At the ML-DFT-PBEsol level, the (001) surface of Mg4Bi3Te [I4/mmm] shows a γ_surf of 0.33 J/m2.